Properties predicted by machine learning (not simulated directly).

When orthorhombic CoIn$_{10}$Te$_{10}$ (cobalt indium telluride) [Pbam] is calculated with ML-r2SCAN+rVV10, the heat of formation is -0.33 eV per atom.